Formula	Space group	Theory	Result
Rb3K3SnI8	R-3m, No. 166	ML-r²SCAN+rVV10	conduction-band effective mass 0.73 mₑ
TiZr3O(100) surface	Pm-3m, No. 221	an ML model of the study of adsorption in HSE06+D4 (starting from r²SCAN's structures)	H adsorption energy (HSE06+D4) -1.11 eV